Wherever a method is named below, the value is a machine-learned estimate of what it would give, not a calculation or measurement. Some random noise has been added.

With estimated HSE06, the pair stabilization energy (energy saved by combining two neutral defects into a neutral complex) for the nearest-neighbour pair of an extra N atom between lattice sites and an empty In lattice site in In0.5Ga0.5As, with In and Ga in alternate (001) planes (the real alloy is mostly random) is 1.8 eV.
Here the pair dissociation energy (energy needed to split the neutral pair into isolated neutral defects) for a pair of adjacent defects in zinc-blende AlAs comprising La at a site normally held by Al and the Sb-on-As substitution is given by estimated HSE06 as 0.2 eV.
Result for monolayer MoSe2 containing one F atom in place of a host Se atom and Nb at a site normally held by Mo as nearest neighbours, estimated HSE06 level, pair dissociation energy (energy needed to split the neutral pair into isolated neutral defects): 1.79 eV.
When one Sb atom in place of a host In atom with the Cu_In substitutional defect as its nearest neighbour in In2O3 (Ia-3) is treated with estimated HSE06, the neutral-state binding energy is about 2.2 eV.
In estimated HSE06, the binding energy (drop in energy from two distant neutral defects to one neutral pair) associated with a pair of adjacent defects in Sc2O3 comprising the Mo_i defect and Cl occupying one O site is about -0.4 eV.
As for cubic BN containing a single Pt atom replacing B and the O-on-N substitution as nearest neighbours (remark: all defects neutral), the defect-pair binding energy with estimated HSE06 comes out at about 1.4 eV.
[estimated HSE06] The pair dissociation energy (energy needed to split the neutral pair into isolated neutral defects) for a single Co atom replacing Mo as a nearest neighbour of the Se monovacancy in monolayer MoSe2 is about 2.59 eV.
The estimated HSE06 functional places the pair binding strength (energy by which the neutral pair lies below its separate neutral constituents) for LaAlO3 with one Pt atom in place of a host Al atom sitting right next to H substituting for O at 1.1 eV.
Q: What is the estimated HSE06 association energy (energy released on pairing, with all species neutral) for one Zn atom in an interstitial position and Ca substituting for In on neighbouring sites in In2O3? A: 3.38 eV.
For a pair of adjacent defects in hafnon, HfSiO4 comprising Co substituting for Hf and one Mo atom in an interstitial position, estimated HSE06 gives the pairing energy (isolated neutral defects minus neutral pair, positive if bound) as about 8.21 eV.
Q: What is the estimated HSE06 association energy (energy released on pairing, with all species neutral) for the nearest-neighbour pair of an empty Zn lattice site and the N_Se substitutional defect in zinc-blende ZnSe? A: -0.6 eV.
Entry for zinc-blende GaSb containing an interstitial Pd atom and interstitial Pt as nearest neighbours: estimated HSE06 pair binding energy (neutral charge states, negative if unbound) = 0.9 eV.
With the estimated HSE06 functional, the defect-defect binding energy for the nearest-neighbour configuration of a single Pd interstitial and F at an interstitial site in α-quartz SiO2 (remark: all defects neutral) works out to 5.0 eV.
We report the estimated HSE06 binding energy (cost of moving the two defects far apart, all species neutral) for the nearest-neighbour configuration of one Bi atom in place of a host O atom and substitutional C on the O site in Ga2O3 as 0.9 eV.
